Estimated by a model fitted to DFT

compound, space group, case, method, result
Ge (germanium), -, fluorine interstitial neighboring tin on a lattice site (F_i–Sn_Ge), estimated HSE06 hybrid DFT, "E_bind (neutral defects, positive = bound) -0.01 eV"
m-zirconia, -, substitutional gallium on the zirconium site neighboring substitutional copper on the zirconium site (Ga_Zr–Cu_Zr), ML-estimated HSE06 hybrid DFT, "E_bind (neutral defects, positive = bound) 1.16 eV"
wurtzite ZnO, P63mc, As on O's site next to Cl on O's site, ML-predicted HSE06 hybrid DFT, "E_bind (As_O (q = 0) + Cl_O (q = +1) ⇌ (As_O-Cl_O) (q = +1), positive = bound) 0.16 eV"
β-silicon nitride, -, substitutional zirconium on the silicon site neighboring substitutional tellurium on the nitrogen site (Zr_Si–Te_N), surrogate HSE06 hybrid DFT, "E_bind (Fermi level in the middle of the gap, positive = bound) 0.39 eV"
h-boron nitride, -, substitutional oxygen on the nitrogen site neighboring substitutional aluminum on the boron site (O_N–Al_B), ML-predicted HSE06 hybrid DFT, "E_bind (Fermi level in the middle of the gap, positive = bound) 1.15 eV"
monoclinic HfO2, P21/c, Lu on Hf's site next to Mg on Hf's site, ML-predicted HSE06 hybrid DFT, "E_bind (neutral defects, positive = bound) 0.86 eV"
alpha-quartz silica, -, sodium interstitial neighboring substitutional fluorine on the oxygen site (Na_i–F_O), ML-estimated HSE06 hybrid DFT, "E_bind (F_O (q = +1) + Na_i (q = +1) ⇌ (F_O-Na_i) (q = +2), positive = bound) -1.07 eV"
beta-gallium oxide, -, lithium interstitial neighboring substitutional hafnium on the gallium site (Li_i–Hf_Ga), ML-HSE06 hybrid DFT, "E_bind (Hf_Ga (q = +1) + Li_i (q = +1) ⇌ (Hf_Ga-Li_i) (q = +2), positive = bound) -0.39 eV"
diamond cubic Si, Fd-3m, P on Si's site next to interstitial Na, estimated HSE06 hybrid DFT, "E_bind (Fermi level at the valence band maximum, positive = bound) -0.54 eV"
2H-tungsten diselenide, -, tungsten vacancy neighboring substitutional indium on the tungsten site (V_W–In_W), ML-estimated HSE06 hybrid DFT, "E_bind (In_W (q = 0) + V_W (q = 0) ⇌ (In_W-V_W) (q = 0), positive = bound) 1.24 eV"
GaN (gallium nitride), -, native nitrogen interstitial neighboring a potassium interstitial (N_i–K_i), estimated HSE06 hybrid DFT, "E_bind (K_i (q = +1) + N_i (q = +1) ⇌ (K_i-N_i) (q = +2), positive = bound) -0.39 eV"
AlAs (aluminum arsenide), -, aluminum vacancy neighboring substitutional iron on the aluminum site (V_Al–Fe_Al), estimated HSE06 hybrid DFT, "E_bind (Fe_Al (q = 0) + V_Al (q = -1) ⇌ (Fe_Al-V_Al) (q = -1), positive = bound) 0.32 eV"